Estimates, from a fitted model

Columns: ML-estimated electrical resistivity [μΩ-cm]; ML-estimated mean atomic volume [Å³]; ML-estimated Debye temperature [K]
LaZrTiVC4: 100 13.02 580
Ca3Sn13Os4: 175 22.5 240
Pt0.9936Rh0.0864Ge: 73 15.94 270
LiLa2Ir2Pt4: 55 18.16 210
NiFe3B4: 94 8.15 700
Dy0.97Lu0.03: 104 31.3 180
Ho6Sb2Ru: 153 26.2 210
Ba3Rh4Sn13: 116 24.8 220